# Values estimated by a neural network for known or invented materials

LiRhI4 [C2/m]
functional: ML-HSE06
estimated band gap: 1.56 eV

Ge1 S2 Sn1 [P21/c]
functional: ML-HSE06
estimated band gap: 1.59 eV

Ga1 Na1 O6 Si2 [P-4]
functional: ML-evGW0
estimated band gap: 8.43 eV

NaHgAs [Fddd]
functional: ML-HSE06
estimated band gap: 0.78 eV